Output of a DFT surrogate for real and hypothetical materials (not simulated directly):

## R-3m RbDyS2(0001) on P-3m1 SrMg2As2(0001), fit 2
ML-r2SCAN+rVV10 with HSE06 band edges results
remark: 4f levels left out
band offset VBM(RbDyS<sub>2</sub>) − VBM(SrMg<sub>2</sub>As<sub>2</sub>): 1.2 eV

## ScAlN<sub>2</sub>(110) (Pmc2<sub>1</sub>) [wurtzite (10-10)] covered by Mg<sub>2</sub>Si(111) (Fm-3m)
ML-r2SCAN+rVV10 with HSE06 band edges results
band offset VBM(Mg<sub>2</sub>Si) − VBM(ScAlN<sub>2</sub>): 2.4 eV

## Fm-3m LaP(100) on Aea2 Si2CN4(100)
ML-r2SCAN+rVV10 with HSE06 band edges results
band offset VBM(LaP) − VBM(Si<sub>2</sub>CN<sub>4</sub>): 2.3 eV

## GaAs(100) (F-43m) covered by HfGeO<sub>4</sub>(001) (I4<sub>1</sub>/a), coincidence cell 4
ML-r2SCAN+rVV10 with HSE06 band edges results
band offset VBM(HfGeO<sub>4</sub>) − VBM(GaAs): -4.6 eV

## InP(111)B (F-43m) covered by RuAl<sub>2</sub>(001) (Fddd), coincidence cell 2
ML-r2SCAN+rVV10 with HSE06 band edges results
band offset VBM(RuAl<sub>2</sub>) − VBM(InP): 1.1 eV

## HfS<sub>2</sub>(0001) (P-3m1) covered by BiO<sub>2</sub>(001) (C2/c)
ML-r2SCAN+rVV10 with HSE06 band edges results
band offset VBM(BiO<sub>2</sub>) − VBM(HfS<sub>2</sub>): -0.9 eV

## CdGeAs<sub>2</sub>(100) (I-42d) covered by NbBO<sub>4</sub>(100) (I4<sub>1</sub>/amd)
ML-r2SCAN+rVV10 with HSE06 band edges results
band offset VBM(NbBO<sub>4</sub>) − VBM(CdGeAs<sub>2</sub>): -3.5 eV

## MgSiN<sub>2</sub>(010) (Pna2<sub>1</sub>) covered by YTaO<sub>4</sub>(001) (P2/c)
ML-r2SCAN+rVV10 with HSE06 band edges results
band offset VBM(YTaO<sub>4</sub>) − VBM(MgSiN<sub>2</sub>): -1.0 eV

## K<sub>2</sub>SO<sub>4</sub>(001) (Pnma) covered by AlInAs<sub>2</sub>(112) (P-4m2) [zincblende (110)]
ML-r2SCAN+rVV10 with HSE06 band edges results
band offset VBM(AlInAs<sub>2</sub>) − VBM(K<sub>2</sub>SO<sub>4</sub>): 2.9 eV

## Ba<sub>2</sub>TiO<sub>4</sub>(001) (P2<sub>1</sub>/c) covered by GeSe(001) (Pnma)
ML-r2SCAN+rVV10 with HSE06 band edges results
band offset VBM(GeSe) − VBM(Ba<sub>2</sub>TiO<sub>4</sub>): 2.2 eV

## Fm-3m MgO(100) on R-3m RbLuS2(10-14)
ML-r2SCAN+rVV10 with HSE06 band edges results
band offset VBM(MgO) − VBM(RbLuS<sub>2</sub>): -1.5 eV

## LuNbO<sub>4</sub>(010) (C2/c) covered by SrBi<sub>2</sub>O<sub>4</sub>(100) (C2/m)
ML-r2SCAN+rVV10 with HSE06 band edges results
band offset VBM(SrBi<sub>2</sub>O<sub>4</sub>) − VBM(LuNbO<sub>4</sub>): 1.7 eV

## Bi<sub>2</sub>Se<sub>3</sub>(0001) (R-3m) covered by PbTiO<sub>3</sub>(210) (P4mm)
ML-r2SCAN+rVV10 with HSE06 band edges results
band offset VBM(PbTiO<sub>3</sub>) − VBM(Bi<sub>2</sub>Se<sub>3</sub>): 0.1 eV

## BiGaO<sub>3</sub>(100) (Pcca) covered by ZnSe(100) (F-43m)
ML-r2SCAN+rVV10 with HSE06 band edges results
band offset VBM(ZnSe) − VBM(BiGaO<sub>3</sub>): 1.3 eV

## Fm-3m CrN(100) on Fd-3m Si(100)
ML-r2SCAN+rVV10 with HSE06 band edges results
band offset VBM(CrN) − VBM(Si): -0.7 eV

## I-42d ZnSnAs2(110) on P-4m2 Si3Ge(112) [diamond structure (110)], fit 2
ML-r2SCAN+rVV10 with HSE06 band edges results
band offset VBM(ZnSnAs<sub>2</sub>) − VBM(Si<sub>3</sub>Ge): -0.1 eV

## R-3m Bi2Se3(0001) on P6322 BaAl2O4(10-10), fit 2
ML-r2SCAN+rVV10 with HSE06 band edges results
band offset VBM(Bi<sub>2</sub>Se<sub>3</sub>) − VBM(BaAl<sub>2</sub>O<sub>4</sub>): 1.3 eV

## BiOBr(001) (P4/nmm) covered by SiO<sub>2</sub>(100) (P4<sub>1</sub>2<sub>1</sub>2)
ML-r2SCAN+rVV10 with HSE06 band edges results
band offset VBM(SiO<sub>2</sub>) − VBM(BiOBr): -0.8 eV

## B<sub>6</sub>P(01-12) (R-3m) covered by SiS<sub>2</sub>(100) (Ibam)
ML-r2SCAN+rVV10 with HSE06 band edges results
band offset VBM(SiS<sub>2</sub>) − VBM(B<sub>6</sub>P): -0.4 eV

## Rb<sub>3</sub>AuO(100) (Pm-3m) covered by Ca<sub>3</sub>BiN(110) (Pm-3m)
ML-r2SCAN+rVV10 with HSE06 band edges results
band offset VBM(Ca<sub>3</sub>BiN) − VBM(Rb<sub>3</sub>AuO): 1.6 eV

## SrH<sub>2</sub>(001) (Pnma) covered by PbBr<sub>2</sub>(100) (Pnma)
ML-r2SCAN+rVV10 with HSE06 band edges results
band offset VBM(PbBr<sub>2</sub>) − VBM(SrH<sub>2</sub>): -1.0 eV

## GdAlO<sub>3</sub>(001) (Pnma) covered by SiO<sub>2</sub>(01-11) (P3<sub>2</sub>21)
ML-r2SCAN+rVV10 with HSE06 band edges results
remark: 4f levels left out
band offset VBM(SiO<sub>2</sub>) − VBM(GdAlO<sub>3</sub>): -1.3 eV

## P3121 Te(10-10) on Fm-3m MgS(100)
ML-r2SCAN+rVV10 with HSE06 band edges results
band offset VBM(Te) − VBM(MgS): 1.3 eV

## CaTe(100) (Fm-3m) covered by GeO<sub>2</sub>(01-11) (P3<sub>1</sub>21)
ML-r2SCAN+rVV10 with HSE06 band edges results
band offset VBM(GeO<sub>2</sub>) − VBM(CaTe): -3.5 eV

## NaH(100) (Fm-3m) covered by CaI<sub>2</sub>(0001) (P-3m1)
ML-r2SCAN+rVV10 with HSE06 band edges results
band offset VBM(CaI<sub>2</sub>) − VBM(NaH): -1.9 eV

## KAlF<sub>4</sub>(001) (P4/mbm) covered by NaErS<sub>2</sub>(0001) (R-3m)
ML-r2SCAN+rVV10 with HSE06 band edges results
remark: 4f levels left out
band offset VBM(NaErS<sub>2</sub>) − VBM(KAlF<sub>4</sub>): 4.6 eV

## AlF<sub>3</sub>(01-12) (R-3c) covered by ZnCl<sub>2</sub>(010) (Pna2<sub>1</sub>)
ML-r2SCAN+rVV10 with HSE06 band edges results
band offset VBM(ZnCl<sub>2</sub>) − VBM(AlF<sub>3</sub>): 3.3 eV

## GaAs(100) (F-43m) covered by LaOF(001) (P4/nmm)
ML-r2SCAN+rVV10 with HSE06 band edges results
band offset VBM(LaOF) − VBM(GaAs): -3.1 eV

## Cmce KO(110) on F-43m BeTe(110)
ML-r2SCAN+rVV10 with HSE06 band edges results
band offset VBM(KO) − VBM(BeTe): -0.6 eV

## GeTe(11-20) (R3m) covered by AlInN<sub>2</sub>(100) (Pmc2<sub>1</sub>) [wurtzite (11-20)]
ML-r2SCAN+rVV10 with HSE06 band edges results
band offset VBM(AlInN<sub>2</sub>) − VBM(GeTe): -2.0 eV

## I4/mmm Ba2ZrS4(001) on Fm-3m BaS(100)
ML-r2SCAN+rVV10 with HSE06 band edges results
band offset VBM(Ba<sub>2</sub>ZrS<sub>4</sub>) − VBM(BaS): 0.4 eV

## Si<sub>2</sub>N<sub>2</sub>O(110) (Cmc2<sub>1</sub>) covered by MgTe(10-10) (P6<sub>3</sub>mc)
ML-r2SCAN+rVV10 with HSE06 band edges results
band offset VBM(MgTe) − VBM(Si<sub>2</sub>N<sub>2</sub>O): 1.9 eV